# ML estimates for materials that may not exist

Within ML-r2SCAN+rVV10, ZnCN2 (110) in No. 131 is found to have an ionisation energy of 5.90 eV.